According to ML-r²SCAN, Cu₂TiGa [Fm3̄m] has a reflectivity (550 nm) of 38.3 %.

According to ML-r²SCAN, CuIrGa₆ [P1̄] has an elastic modulus c13 of 60 GPa.

At the ML-r2SCAN with HSE06 band edges level, the Hf_Sc defect in BaSc₂Si₃O₁₀ [P2₁/m] (growth conditions most conducive to defect formation) (remark: further charges may be stable) shows a formation energy E_f of the defect with charge -1 for a Fermi level at the top of the valence band of 7.81 eV.

At the ML-r²SCAN level, CaLa₅Ga₃AgRu [Fmmm] shows a reflectivity (650 nm) of 55.8 %.